Estimates, from a fitted model

For each compound: ML-estimated Young's modulus [gigapascals]; ML-estimated thermal conductivity λ [W/mK]; ML-estimated linear thermal expansion coefficient [10⁻⁶ K⁻¹]; ML-estimated formation enthalpy [eV/atom]
Zr3Si0.49Ge0.51C2 = 280 21.8 8.1 -1.0
Ti7CdN4 = 270 15.4 8.7 -1.3
Ti2V3NCl4 = 90 3.12 15.3 -1.4
Co71Si29 = 240 14.3 11.9 -0.37
DyPt3C = 180 9.1 8.7 -0.70
Cu3Sn4 = 90 45.4 17.4 -0.06
Rh0.98Mn0.02 = 360 119 8.6 -0.01
Ce0.96Nd0.04O1.9 = 220 9.7 11.3 -3.8
AlH9C3 = 15 3.83 26.3 -0.14
ZnAs5 = 76 2.70 10.2 -0.12
Ta3.96Ti0.04C2.68 = 400 31.9 6.2 -0.70
SmMn2Si1.11Ge0.89 = 170 4.66 13.6 -0.60
Ti0.05V0.95C = 440 30.9 8.0 -0.54
BaSi5 = 100 7.8 10.7 -0.23
Y2Ge2Se7 = 51 1.27 9.9 -1.1
Ca4NbNO4 = 180 3.05 11.9 -2.8